Estimates for ideal, clean interfaces

Formula  Method  Remark  Work of separation [J/m²]
Y(0001) in contact with NaF(110)  ML-r2SCAN+rVV10  this method failed a lab check: a work of adhesion's change between two substrates  0.87
Pm-3m TmTl(110) on Fd-3m YIr2(100)  ML-r2SCAN+rVV10  -  3.16
tetragonal W5Si3(110) on cubic SrTl(110)  ML-r2SCAN+rVV10  -  2.09
δ-Ni2Si(100) on fcc Ni(110)  ML-r2SCAN+rVV10  -  4.66
hexagonal LaZn5(0001) on tetragonal FePd(001)  ML-r2SCAN+rVV10  -  3.42
orthorhombic Ni3B(010) on rock-salt LiI(100)  ML-r2SCAN+rVV10  this method failed a lab check: work of separation  1.3
tetragonal Ti5Se4(100) on hcp Os(0001)  ML-r2SCAN+rVV10  -  2.62
tetragonal AlInAs2(100) [zincblende (110)] on tetragonal NdOBr(001)  ML-r2SCAN+rVV10  -  0.27
Fm-3m Ag(110) on Fm-3m Co2MnGa(110)  ML-r2SCAN+rVV10  -  2.63
P6/mmm AlB2(0001) on I4/mmm TiAl3(112)  ML-r2SCAN+rVV10  -  3.35
orthorhombic Y4C5(010) on monoclinic TaAs2(20-1)  ML-r2SCAN+rVV10  -  2.2
I4/mmm MoSi2(110) on I4/mmm WSi2(001)  ML-r2SCAN+rVV10  -  3.19
P63/mmc Re(0001) on F-43m InSb(110)  ML-r2SCAN+rVV10  this method failed a lab check: work of separation  1.99
monoclinic Nb2Se(001) on tetragonal CuInSe2(110)  ML-r2SCAN+rVV10  this method failed a lab check: work of separation  0.72
pyrite-type PdAs2(110) on A15 Nb3Au(110)  ML-r2SCAN+rVV10  -  3.54
hexagonal VP(10-10) on SnSe(100) [Pnma]  ML-r2SCAN+rVV10  this method failed a lab check: work of separation  0.45
trigonal Ni2In3(01-11) on marcasite-type NiSb2(101)  ML-r2SCAN+rVV10  -  1.64
β-W(100) on body-centered tetragonal In(110)  ML-r2SCAN+rVV10  -  3.03
TiSi2(021) [Cmcm] on hexagonal Dy(0001)  ML-r2SCAN+rVV10  -  3.16
monoclinic Hf2Te(001) on cubic CoAl(110)  ML-r2SCAN+rVV10  -  1.82
MoSi2-type TaNi2(001) on rhombohedral PdCoO2(01-12)  ML-r2SCAN+rVV10  -  2.83
orthorhombic PtSi(101) on tetragonal CdAs2(100)  ML-r2SCAN+rVV10  this method failed a lab check: work of separation  1.52
tetragonal SrWO4(101) on α-GaGeTe(0001)  ML-r2SCAN+rVV10  -  0.3
D03 LaMg3(110) on orthorhombic CaCl2(010)  ML-r2SCAN+rVV10  this method failed a lab check: work of separation  0.42